Surrogate-model predictions

crystal, symmetry, case, functional, result
monoclinic HfO2, P21/c, "Se on O's site next to interstitial vanadium (V, which isn't a vacancy)", ML-HSE, binding energy of the complex for neutral pair from neutral constituents (positive = bound) 0.52 eV
tetragonal SrTiO3, I4/mcm, Lu atom occupying a Sr site beside Al replacing a Ti atom, ML-HSE06, E_B (neutral) 2.97 eV
C, -, "Fe_i [+2], diamond-cubic", surrogate HSE06, migration enthalpy 2.11 eV
zinc-blende AlAs, F-43m, C on Al's site next to Ta on Al's site, estimated HSE06, "complex binding energy, C_Al(-1) + Ta_Al(0) → C_Al–Ta_Al(-1) 0.62 eV"